Surrogate-model predictions

We ran ML-r2SCAN+rVV10 on I4/mmm WSi2(001) on Fm-3m BaF2(111) (remark: this method failed a lab check: work of separation) and found that its work per unit area to separate the interface into two free surfaces is 0.75 J/m².
When the MgIn2S4(100)/cubic C(100) interface is calculated with ML-r2SCAN+rVV10, the work per unit area to separate the interface into two free surfaces is 3.11 J/m².
We ran ML-r2SCAN+rVV10 on the Ni(100)/NdZn(110) interface and found that its work per unit area to separate the interface into two free surfaces is 3.42 J/m².
We ran ML-r2SCAN+rVV10 on the NiTe2(0001)/BAs(111)B interface (remark: this method failed a lab check: work of separation) and found that its work per unit area to separate the interface into two free surfaces is 1.29 J/m².
We ran ML-r2SCAN+rVV10 on the SrSn2As2(0001)/BaZnF4(110) interface (remark: this method failed a lab check: work of separation) and found that its work per unit area to separate the interface into two free surfaces is 0.32 J/m².
We ran ML-r2SCAN+rVV10 on the NbTe2(20-1)/SiTe2(0001) interface and found that its work per unit area to separate the interface into two free surfaces is 0.38 J/m².
We ran ML-r2SCAN+rVV10 on the Ti5Te4(110)/tetragonal ZrO2(100) interface (remark: this method failed a lab check: work of separation) and found that its work per unit area to separate the interface into two free surfaces is 0.98 J/m².
When I4/mcm Ta2B(101) on C2/m CoGe(001) is calculated with ML-r2SCAN+rVV10, the work per unit area to separate the interface into two free surfaces is 4.9 J/m².
We ran ML-r2SCAN+rVV10 on the MoP2(021)/BaTe3(100) interface (remark: this method failed a lab check: work of separation) and found that its work per unit area to separate the interface into two free surfaces is 1.24 J/m².
When the rhombohedral CuAlO2(01-12)/SrHfO3(101) interface is calculated with ML-r2SCAN+rVV10, the work per unit area to separate the interface into two free surfaces is 1.83 J/m².
When the Bi2Ir2O7(110)/RbDyO2(10-14) interface is calculated with ML-r2SCAN+rVV10 (remark: this method failed a lab check: work of separation), the work per unit area to separate the interface into two free surfaces is 1.49 J/m².
When Pm-3n Nb3Sn(100) on P63/mmc Ti(10-11) is calculated with ML-r2SCAN+rVV10, the work per unit area to separate the interface into two free surfaces is 4.07 J/m².
We ran ML-r2SCAN+rVV10 on the Zn(0001)/LiO(0001) interface (remark: this method failed a lab check: work of separation) and found that its work per unit area to separate the interface into two free surfaces is 0.96 J/m².
When the PtTe(0001)/GeF2(101) interface is calculated with ML-r2SCAN+rVV10 (remark: this method failed a lab check: work of separation), the work per unit area to separate the interface into two free surfaces is 0.21 J/m².
We ran ML-r2SCAN+rVV10 on the TmMg(100)/Bi2Te2Se(0001) interface (remark: this method failed a lab check: work of separation) and found that its work per unit area to separate the interface into two free surfaces is 2.21 J/m².
We ran ML-r2SCAN+rVV10 on Pm-3m TmIn3(110) on P-3m1 HfSe2(0001) (remark: this method failed a lab check: work of separation) and found that its work per unit area to separate the interface into two free surfaces is 0.9 J/m².
When Pt(111) on a baryte-type BaSO4(100) substrate is calculated with ML-r2SCAN+rVV10 (remark: this method failed a lab check: a work of adhesion's change between two substrates), the reversible work per unit area to separate the interface into two free surfaces is 0.52 J/m².
When the ZrOS(110)/AlGaAs2(100) [zincblende (110)] interface is calculated with ML-r2SCAN+rVV10, the work per unit area to separate the interface into two free surfaces is 1.54 J/m².
We ran ML-r2SCAN+rVV10 on the Cu2GeSe3(010)/Xe(110) interface and found that its work per unit area to separate the interface into two free surfaces is 0.17 J/m².
When the Pt2Si(101)/fcc Co(110) interface is calculated with ML-r2SCAN+rVV10, the work per unit area to separate the interface into two free surfaces is 3.75 J/m².
When R-3m PtCoO2(0001) on R-3 YI3(0001) is calculated with ML-r2SCAN+rVV10 (remark: this method failed a lab check: work of separation), the work per unit area to separate the interface into two free surfaces is 1.27 J/m².
We ran ML-r2SCAN+rVV10 on the SrZnF4(112)/K2PdCl4(100) interface and found that its work per unit area to separate the interface into two free surfaces is 0.35 J/m².
When Pt(001) on CoO-ended PtCoO2(01−11) (delafossite structure) is calculated with ML-r2SCAN+rVV10 (remark: this method has passed no lab check, and failed one on pairs that react), the reversible work per unit area to separate the interface into two free surfaces is 2.87 J/m².
We ran ML-r2SCAN+rVV10 on Al(111) on a rutile-type SnO2(100) substrate (remark: this method failed a lab check: a work of adhesion's change between two substrates) and found that its reversible work per unit area to separate the interface into two free surfaces is 3.29 J/m².